Estimated by a model fitted to DFT

Task: estimate the ML-hybrid DFT (HSE06) result for a Cl–Ti defect pair (Clᵢ–Ti_Ge) in germanium.
Answer: binding energy (isolated defects minus complex) for Fermi level at the conduction band minimum 0.53 eV